Estimated by a model fitted to DFT

Calculations on an Ag dopant on a Si site paired with a Pt dopant on a Si site in zinc-blende carborundum with ML-HSE06 yield an E_b (n-type limit, E_F = E_c, > 0 is attractive) of -0.51 eV. With surrogate HSE06, we obtain for O on Si's site next to interstitial Li in diamond cubic Si (Fd-3m) an E_b (n-type limit, E_F = E_c, > 0 is attractive) of 1.47 eV. With estimated HSE06, we obtain for Sc on Ga's site next to Ta on Ga's site in wurtzite GaN (P63mc) an E_b (Sc_Ga× + Ta_Ga• → (Sc_Ga–Ta_Ga)•, > 0 is attractive) of 0.27 eV. Calculations on Hf on Al's site next to interstitial Cr in α-Al2O3 (R-3c) with estimated HSE06 yield an E_b (Hf_Al• + Cr_i•• → (Hf_Al–Cr_i)•••, > 0 is attractive) of -0.69 eV. With surrogate HSE06, we obtain for a Cu interstitial paired with a H interstitial in monoclinic hafnium(IV) oxide an E_b (neutral defects, > 0 is attractive) of 3.17 eV. Calculations on a Si dopant on an O site paired with a Sn dopant on a Ga site in monoclinic gallium sesquioxide with ML-estimated HSE06 yield an E_b (neutral defects, > 0 is attractive) of 1.35 eV.